# Predictions of a model fitted to DFT for possibly hypothetical materials (not first-principles results)

ML-r²SCAN predicts that Mg3HgSe4 in P-43m has an average LTC at 300 K excluding isotope scattering, from r2SCAN Boltzmann transport calculations of 3 W m-1 K-1.

ML-r²SCAN gives BiLiTe$_{2}$ in No. 156 (temperature: 300) an average LTC at 300 K excluding isotope scattering, from r2SCAN Boltzmann transport calculations of 1.5 W m-1 K-1.

ML-r²SCAN+U predicts that NaMnVO$_{4}$ in No. 63 (at T = 300 K) has a phonon thermal conductivity of the isotopically pure crystal of 3.1 W m-1 K-1.

ML-r²SCAN predicts that AcAlTeO$_{6}$ in No. 149 (temperature: 300) has an average LTC at 300 K excluding isotope scattering, from r2SCAN Boltzmann transport calculations of 9 W m-1 K-1.

ML-r²SCAN predicts that Li$_{8}$Hf$_{2}$Al$_{7}$GaAs$_{14}$ in No. 8 (at T = 300 K) has a phonon thermal conductivity of the isotopically pure crystal of 5 W m-1 K-1.

ML-r²SCAN predicts that RaZnO$_{2}$ in No. 152 (at T = 300 K) has a phonon thermal conductivity of the isotopically pure crystal of 2.6 W m-1 K-1.

ML-r²SCAN+D4 gives Na$_{3}$Cd$_{2}$SbO$_{6}$ in No. 15 an average LTC at 300 K excluding isotope scattering, from r2SCAN Boltzmann transport calculations of 4 W m-1 K-1.

ML-r²SCAN+rVV10 predicts that Mg$_{4}$GeSi in No. 166 has an average LTC at 300 K excluding isotope scattering, from r2SCAN Boltzmann transport calculations of 8 W m-1 K-1.